Learned estimates of DFT results for possibly hypothetical materials (not simulated directly)

Within ML-r2SCAN+rVV10 with HSE06 band edges, cubic PbSe(100) deposited on tetragonal SnO2(101) is found to have a valence offset (film less substrate) of 3.01 eV.

Within ML-r2SCAN+rVV10 with HSE06 band edges, P42/mnm MgF2(110) on P2/c Lu2WO6(100) is found to have a valence offset (film less substrate) of -2.52 eV.

Within ML-r2SCAN+rVV10 with HSE06 band edges, PuBr3-type DyCl3(001) deposited on orthorhombic SrZrO3(010) (remark: 4f levels left out) is found to have a valence offset (film less substrate) of -1.80 eV.

Within ML-r2SCAN+rVV10 with HSE06 band edges, orthorhombic Ba5Sb4(001) deposited on cubic Ge(110), lattice match 2 is found to have a valence offset (film less substrate) of -0.26 eV.